Estimated by a model fitted to DFT

Formula; Functional; Remark; Work of separation [J/m²]
I-42d ZnSnP2 (100)/P4/nmm BaHfN2 (001) junction; surrogate r2SCAN+rVV10; -; 1.05
interface between Zn (0001) and Mo2B (101); surrogate r2SCAN+rVV10; this method has passed no lab check, and failed one on pairs that react; 3.14
interface between Ca (111) and rock salt-type TaN (110); surrogate r2SCAN+rVV10; this method has passed no lab check, and failed one on pairs that react; 3.06
P4132 Ta3Al2C (110)/Fm-3m Ac (110) junction; surrogate r2SCAN+rVV10; -; 2.46
Pbcn FeAl3Si2 (110)/Cmcm BaPd (010) junction; surrogate r2SCAN+rVV10; -; 1.77
R-3m RbYS2(0001) on R-3m SmSI(0001); surrogate r2SCAN+rVV10; -; 0.26
Fm-3m Co (100)/Fm-3m Rb2PbCl6 (100) junction; surrogate r2SCAN+rVV10; this method failed a lab check: work of separation; 0.52
I41/a CaMoO4(112) on P41212 TeO2(110); surrogate r2SCAN+rVV10; -; 0.66
Fm-3m VH2 (110)/Pm-3m SrMg (100) junction; surrogate r2SCAN+rVV10; -; 2.05
P-3m1 PtTe2 (0001)/I4/mcm W2B (211) junction; surrogate r2SCAN+rVV10; -; 1.85
P63/mmc Nb4AlC3 (0001)/R-3m BaTiF6 (11-20) junction; surrogate r2SCAN+rVV10; this method failed a lab check: work of separation; 0.61
R-3c Ni3C (10-14)/F-43m AlAs (110) junction; surrogate r2SCAN+rVV10; this method failed a lab check: work of separation; 2.92
P4/nmm ZrS (001)/Imm2 Cu2GeTe3 (121) junction; surrogate r2SCAN+rVV10; -; 0.7
I4/mmm Bi2O2Te (103)/I4/mmm Tb2O2Te (103) junction; surrogate r2SCAN+rVV10; -; 1.31
P63/mmc Cd(0001) on F-43m BP(110); surrogate r2SCAN+rVV10; this method failed a lab check: work of separation; 1
I4/mmm TiGa3 (112)/I41/amd SrCu2O2 (100) junction; surrogate r2SCAN+rVV10; this method failed a lab check: work of separation; 1.75